Surrogate-model predictions

Na migration by the interstitial mechanism in LiTaO3 (space group R3c) (rhombohedral, charge +1) was studied in estimated r2SCAN, where its migration barrier equals 1.66 eV.
Within ML-estimated HSE06, C migration by the vacancy mechanism in Si (space group Fd-3m) (diamond-cubic, on Si's site, paired with a vacancy of Si, charge 0) is found to have a migration barrier of 2.74 eV.
Within surrogate HSE06, migration of the Cr interstitial in zinc-blende cadmium(II) telluride (space group F-43m) (q = 0) is found to have a migration barrier of 0.51 eV.
Migration of the Co interstitial in garnet Y3Al5O12 (space group Ia-3d) (q = +1) was studied in ML-estimated HSE06, where its migration barrier equals 0.63 eV.
Within estimated HSE06, Re migration by the vacancy mechanism in ZnS (space group F-43m) (zinc-blende, on Zn's site, paired with a vacancy of Zn, charge +1) is found to have a migration barrier of 2 eV.
O-vacancy-assisted migration of O-site Te in tetragonal tin(II) oxide (space group P4/nmm) (q = 0) was studied in ML-HSE06, where its migration barrier equals 2.89 eV.
Si-vacancy-assisted migration of Si-site W in C54 titanium disilicide (space group Fddd) was studied in ML-estimated r2SCAN, where its migration barrier equals 1.73 eV.
Migration of the Ga interstitial in bulk 2H-moly disulfide (space group P6_3/mmc) (q = -1) was studied in ML-predicted r2SCAN, where its migration barrier equals 1.26 eV.
C-vacancy-assisted migration of C-site Y in 4H-carborundum (space group P6_3mc) (q = -2) was studied in ML-predicted HSE06, where its migration barrier equals 4.27 eV.
Migration of the P interstitial in diamond-cubic germanium (space group Fd-3m) (q = 0) was studied in ML-r2SCAN, where its migration barrier equals 0.68 eV.
Within ML-predicted r2SCAN, Sn migration by the interstitial mechanism in ZrO2 (space group P42/nmc) (tetragonal, charge +2) is found to have a migration barrier of 1.63 eV.
Within ML-predicted r2SCAN, N migration by the interstitial mechanism in Al2O3 (space group C2/m) (θ-phase, charge +3) is found to have a migration barrier of 1.22 eV.